Surrogate-model predictions

When a nearest-neighbor pair of a Ti atom occupying a Hf site and Nb at a Hf site in monoclinic HfO2 is calculated with surrogate HSE06 (remark: shallow levels aren't counted), the transition level below conduction band (+2/+1) is 5.56 eV.

When a nearest-neighbor pair of P on the N site and K on the B site in cubic BN is calculated with ML-predicted HSE06 (remark: shallow levels aren't counted), the CBM-referenced depth of ε(+3/+1) is 5.2 eV.

When Sn on the Cd sublattice in the first coordination shell of the Fe_i defect in zinc-blende CdTe is calculated with ML-HSE06 (remark: shallow levels aren't counted), the distance of the +1/0 level below the conduction band is 0.53 eV.

We ran ML-predicted HSE06 on the As_In-As_O pair in InGaZnO4 (space group P2/m) (an ordered alloy) (remark: shallow levels aren't counted) and found that its transition level below conduction band (+5/+3) is 2.2 eV.

When the nearest-neighbour pair of H at an interstitial site and Ru on the Si sublattice in 4H-SiC is calculated with ML-predicted HSE06 (remark: shallow levels aren't counted), the charge transition level (+2/+1) below the conduction band minimum is 2.73 eV.

We ran surrogate HSE06 on As on Al's site next to Si on Al's site in wurtzite AlN (remark: shallow levels aren't counted) and found that its depth of the +3/+1 level below the CBM is 3.13 eV.

When Be at an interstitial site next to a single Ge vacancy in germanium is calculated with ML-HSE06 (remark: shallow levels aren't counted), the transition level below conduction band (-1/-2) is 0.43 eV.

We ran ML-predicted HSE06 on a complex of a vacancy on the O site and interstitial Cu in cassiterite (SnO2) (remark: shallow levels aren't counted) and found that its +3/+1 transition level relative to the CBM (downward) is 1.08 eV.

When magnesium substituting for gallium beside potassium on the gallium site in wurtzite GaN (space group P63mc) is calculated with surrogate HSE06 (remark: shallow levels aren't counted), the -1/-2 thermodynamic level below the CBM is 1.63 eV.

We ran surrogate HSE06 on substitutional F on the S sublattice paired with Se at a S site in molybdenite (MoS2) (space group P63/mmc) (remark: shallow levels aren't counted) and found that its E_C − ε(+1/0) is 0.9 eV.

We ran ML-estimated HSE06 on a complex of a Be atom occupying a Zn site and substitutional Ge on the Zn sublattice in zinc-blende ZnTe (remark: shallow levels aren't counted) and found that its transition level below conduction band (+2/0) is 1.4 eV.

When a complex of a nickel atom at an interstitial site and a silicon interstitial in diamond cubic Si (space group Fd-3m) is calculated with estimated HSE06 (remark: shallow levels aren't counted), the transition level below conduction band (0/-1) is 0.1 eV.